Output of a DFT surrogate for possibly hypothetical materials

With ML-r²SCAN, we obtain for Ga5Y3O12 in I-4m2 a vibrational free energy F_vib at T = 100 K of 66.8 meV/atom.

With ML-r²SCAN, we obtain for Th21Er5Si17 in R3m a vibrational free energy F_vib at T = 100 K of 19.8 meV/atom.

Calculations on Sr2MgSn2P2O12 in C2 with ML-r²SCAN yield a vibrational free energy F_vib at T = 100 K of 78.0 meV/atom.

Calculations on LuRbS2 in P63/mmc with ML-r2SCAN+rVV10 yield a vibrational free energy F_vib at T = 100 K of 25.0 meV/atom.

With ML-r2SCAN+U, we obtain for Mn2Sr2GeO8 in C2/m a vibrational free energy F_vib at T = 100 K of 69.2 meV/atom.

Calculations on MnSnFe2O6 in R-3 with ML-r2SCAN+U yield a vibrational free energy F_vib at T = 100 K of 63.7 meV/atom.

Calculations on NaCsCl2 in P4/nmm with ML-r2SCAN+rVV10 yield a vibrational free energy F_vib at T = 100 K of 13.1 meV/atom.

With ML-r²SCAN, we obtain for SnAg4ScPS6 in Pnma a vibrational free energy F_vib at T = 100 K of 26.9 meV/atom.

With ML-r²SCAN, we obtain for Al2CuLiS4 in P-1 a vibrational free energy F_vib at T = 100 K of 47.4 meV/atom.

With ML-r2SCAN+rVV10, we obtain for Ga2BeTe4 in I-4 a vibrational free energy F_vib at T = 100 K of 25.0 meV/atom.

With ML-r²SCAN, we obtain for CaCu4TiO17As4 in P4212 a vibrational free energy F_vib at T = 100 K of 70.9 meV/atom.

Calculations on C20H14N4 in P-1 with ML-r²SCAN yield a vibrational free energy F_vib at T = 100 K of 207.0 meV/atom.

With ML-r2SCAN+rVV10, we obtain for PdSO3 in C2/m a vibrational free energy F_vib at T = 100 K of 78.4 meV/atom.

With ML-r²SCAN, we obtain for MgH2S2O8 in P21/c a vibrational free energy F_vib at T = 100 K of 129.5 meV/atom.

With ML-r2SCAN+rVV10, we obtain for NdBiSe3 in R3m a vibrational free energy F_vib at T = 100 K of 12.8 meV/atom.

With ML-r²SCAN, we obtain for Mn9AgSb6MoPt3 in P-31m a vibrational free energy F_vib at T = 100 K of 18.7 meV/atom.

With ML-r²SCAN, we obtain for NiPtC6O6 in Fm-3m a vibrational free energy F_vib at T = 100 K of 105.5 meV/atom.

Calculations on GaTa3N in Cmcm with ML-r²SCAN yield a vibrational free energy F_vib at T = 100 K of 40.0 meV/atom.

With ML-r2SCAN+U, we obtain for SnMn2Ba2O8 in C2/m a vibrational free energy F_vib at T = 100 K of 62.8 meV/atom.

With ML-r²SCAN, we obtain for Si3P4 in I-42m a vibrational free energy F_vib at T = 100 K of 57.6 meV/atom.

With ML-r2SCAN+rVV10, we obtain for Hg3(AlO3)2 in R-3c a vibrational free energy F_vib at T = 100 K of 62.5 meV/atom.

Calculations on PdBr2 in C2/c with ML-r2SCAN+rVV10 yield a vibrational free energy F_vib at T = 100 K of 16.0 meV/atom.

With ML-r²SCAN, we obtain for AlAuS2 in P-4m2 a vibrational free energy F_vib at T = 100 K of 36.6 meV/atom.

With ML-r²SCAN, we obtain for ZrV2 in I4/mcm a vibrational free energy F_vib at T = 100 K of 27.8 meV/atom.